Estimated by a model fitted to DFT

* cubic PrN(100) on tetragonal Ba4Sb2O(001): estimated r2SCAN+rVV10 work of separation (WoS) 0.65 J/m^2
* orthorhombic TiB(001) on orthorhombic YCuS2(100): estimated r2SCAN+rVV10 (remark: this method failed a lab check: work of separation) work of separation (WoS) 2.67 J/m^2
* orthorhombic Ag2BaSnSe4(010) on cubic Li2S(111): estimated r2SCAN+rVV10 work of separation (WoS) 0.25 J/m^2
* hexagonal Pm(0001) on orthorhombic Ca3VN3(010): estimated r2SCAN+rVV10 (remark: this method failed a lab check: work of separation) work of separation (WoS) 1.42 J/m^2
* monoclinic Pt5Se4(001) on cubic ZrW2(110): estimated r2SCAN+rVV10 work of separation (WoS) 3.62 J/m^2
* Pm-3m NdHg(110) on Pnma NiGe(101): estimated r2SCAN+rVV10 work of separation (WoS) 2.49 J/m^2
* CoAl(110) on Al2SiO5(001) (andalusite structure): estimated r2SCAN+rVV10 (remark: this method failed a lab check: a work of adhesion's change between two substrates) interfacial cleavage energy 1.1 J/m^2
* Sn(100) on a Zr-terminated Zr2SnC(0001) (211 MAX structure) substrate: estimated r2SCAN+rVV10 (remark: this method has passed no lab check, and failed one on pairs that react) interfacial cleavage energy 3.22 J/m^2
* cubic TbZn(110) on cubic GaSb(110): estimated r2SCAN+rVV10 (remark: this method failed a lab check: work of separation) work of separation (WoS) 1.75 J/m^2
* cubic NiSi2(111) on rhombohedral PtTe(0001): estimated r2SCAN+rVV10 work of separation (WoS) 1.07 J/m^2
* tetragonal MnPt(110) on hexagonal TaS2(0001): estimated r2SCAN+rVV10 work of separation (WoS) 1.65 J/m^2
* cubic YNi2(100) on rhombohedral Mo3Te4(10-11): estimated r2SCAN+rVV10 work of separation (WoS) 2.23 J/m^2
* V(110) on a CaTiO3(001) (orthorhombic perovskite structure) substrate: estimated r2SCAN+rVV10 (remark: this method failed a lab check: a work of adhesion's change between two substrates) interfacial cleavage energy 2.52 J/m^2
* cubic LaPd3(111) on tetragonal Ba2HfS4(001): estimated r2SCAN+rVV10 (remark: this method failed a lab check: work of separation) work of separation (WoS) 1.1 J/m^2
* Cmcm YGe3(001) on P63/mmc Ti2AlN(0001): estimated r2SCAN+rVV10 work of separation (WoS) 3.59 J/m^2
* cubic TiN(100) on orthorhombic SiSe2(010): estimated r2SCAN+rVV10 (remark: this method failed a lab check: work of separation) work of separation (WoS) 0.49 J/m^2
* V(110) on a Si-terminated Mo3Si(110) (A15 structure) substrate: estimated r2SCAN+rVV10 (remark: this method has passed no lab check, and failed one on pairs that react) interfacial cleavage energy 4.77 J/m^2
* rhombohedral RbTbS2(10-14) on monoclinic Cu2SiS3(010): estimated r2SCAN+rVV10 work of separation (WoS) 0.58 J/m^2
* Fm-3m Cu(110) on P63/mmc SrIn2P2(0001): estimated r2SCAN+rVV10 (remark: this method failed a lab check: work of separation) work of separation (WoS) 2.4 J/m^2
* hexagonal Co(0001) on orthorhombic Cu3Sn(001): estimated r2SCAN+rVV10 work of separation (WoS) 2.94 J/m^2
* orthorhombic CoB(001) on hexagonal BN(0001): estimated r2SCAN+rVV10 (remark: this method failed a lab check: work of separation) work of separation (WoS) 0.46 J/m^2
* tetragonal NbGa3(112) on hexagonal Mg(0001): estimated r2SCAN+rVV10 work of separation (WoS) 2.01 J/m^2
* hexagonal Pd2Si(0001) on cubic SrN2O6(111): estimated r2SCAN+rVV10 (remark: this method failed a lab check: work of separation) work of separation (WoS) 0.53 J/m^2
* Sc(0001) on a NbC(110) (rock salt structure) substrate: estimated r2SCAN+rVV10 (remark: this method has passed no lab check, and failed one on pairs that react) interfacial cleavage energy 4.69 J/m^2
* F-43m GaAs(100) on Pm-3m CsPbCl3(100): estimated r2SCAN+rVV10 work of separation (WoS) 0.65 J/m^2
* trigonal Mg3Sb2(0001) on tetragonal AlInP2(100) [zincblende (110)]: estimated r2SCAN+rVV10 work of separation (WoS) 1 J/m^2
* hexagonal Zn(0001) on cubic ErSb(100): estimated r2SCAN+rVV10 work of separation (WoS) 1.13 J/m^2
* orthorhombic Ti3B4(001) on hexagonal YCuO2(10-10): estimated r2SCAN+rVV10 (remark: this method failed a lab check: work of separation) work of separation (WoS) 1.8 J/m^2
* orthorhombic NiB(010) on rhombohedral CuRhO2(01-12): estimated r2SCAN+rVV10 (remark: this method failed a lab check: work of separation) work of separation (WoS) 2.48 J/m^2
* hexagonal AuSn(10-10) on orthorhombic BiInO3(100): estimated r2SCAN+rVV10 (remark: this method failed a lab check: work of separation) work of separation (WoS) 0.96 J/m^2
* cubic LiGa(110) on tetragonal CuGaS2(110): estimated r2SCAN+rVV10 (remark: this method failed a lab check: work of separation) work of separation (WoS) 1.08 J/m^2
* orthorhombic GeAsSe(001) on tetragonal ZrO2(001): estimated r2SCAN+rVV10 work of separation (WoS) 0.46 J/m^2